Surrogate-model predictions

| Compound | Space group | Case | Theory | Remark | Result |
|---|---|---|---|---|---|
| polar orthorhombic hafnium oxide | Pca2_1 | hafnium-site indium paired with hafnium-site strontium | estimated HSE06 hybrid DFT | - | binding energy (positive if they attract) (In_Hf(-1) + Sr_Hf(-2) → In_Hf–Sr_Hf(-3)) -0.25 eV |
| low quartz (silica) | - | silicon-site carbon paired with a lithium interstitial defect | ML-HSE06 hybrid DFT | shallow levels aren't counted | transition level below conduction band (0/-1) 1.96 eV |
| 4H-SiC | P63mc | Sb on C's site next to Ti on Si's site | ML-estimated HSE06 hybrid DFT | - | binding energy (positive if they attract) (Sb_C(+1) + Ti_Si(-1) → Sb_C–Ti_Si(0)) 1.19 eV |